film of R-3m CuInO2 (01-12) on P-3m1 La2O3 (0001)
functional: ML-r2SCAN+rVV10
remark: this method failed a lab check
work of separation: 1.2 J m-2

orthorhombic Tb2Rh3Ge5 in #72
functional: ML-DFT-r2SCAN
ΔHf: -0.9 eV/atom

rhombohedral Sc3(TeO6)(BO3) in #161
functional: ML-DFT-r2SCAN
remark: without LO-TO splitting
top zone-centre optical mode: 1204 cm^-1

triclinic BaCaAl6ZnSn5As6 in #2
functional: ML-r2SCAN and r2SCAN+rVV10
high-frequency dielectric constant ε∞: 13

a-Zn0.8La0.12In0.08O1.1
functional: ML-r2SCAN+rVV10
remark: a learned potential made the glass
E_form: -1.9 eV/atom

Hg in Al at 700 K
functional: ML-DFT-r2SCAN
free energy of grain boundary segregation: -0.4 eV

β-Al0.75Ga1.25O3–β-In0.25Ga1.75O3 heterointerface, pseudomorphic on β-Al0.25Ga1.75O3(010)
functional: an ML model of a dielectric-dependent hybrid+SOC
remark: this method failed a lab check
conduction-band offset (second layer minus the first layer): -1.0 eV

trigonal Cu2CoCrO4 in #164
functional: ML-r2SCAN+U and PBEsol+U
static dielectric constant: 11

R-3 SbI3 (0001) deposited on Pm-3m SrTiO3 (100), fit 2
functional: ML-r2SCAN+rVV10 with HSE06 band edges
valence-band offset (film minus the substrate): 0.4 eV

a-SnInZnOx (Sn:In:Zn = 77:13:10)
functional: ML-r2SCAN+rVV10
remark: a learned potential made the glass
modulus of elasticity: 124 GPa

monoclinic Cu2TeSe(0 1 0) surface in #8
functional: ML-DFT-r2SCAN
r²SCAN adsorption energy of OOH: 4.1 eV

film of Fm-3m Li2S (110) on Pmc21 AlGaN2 (100) [wurtzite (11-20)]
functional: ML-r2SCAN+rVV10
remark: this method failed a lab check
work of separation: 1.1 J m-2

tetragonal Li5SbS(1 1 1) surface in #123
functional: ML-r2SCAN+rVV10
E_surf: 0.5 J m-2

ScGe3 in Cmcm, (021) surface
functional: ML-DFT-r2SCAN
E_vac − EF: 4.6 eV

Ba24NiMo7O48 in P1
functional: ML-DFT-HSE06
high-frequency dielectric constant ε∞: 4.2

Ca2GeAs2 in Cmc21
functional: ML-r2SCAN and PBEsol+U
static dielectric constant: 20